Likewise, Ga₃ZnN possesses an ML-estimated Debye temperature Θ_D of 300 kelvin.
material=ZrAs₁.₅₈Se₀.₃₇₀₅S₀.₀₁₉₅, property=ML-estimated Debye temperature, value=340 kelvins
Just to confirm, the room-temperature ML-estimated Debye temperature of PbCoScMg₂ is 282 K.
Hint: MoTe1.1Se0.9 has an ML-estimated Debye temperature of 230 K.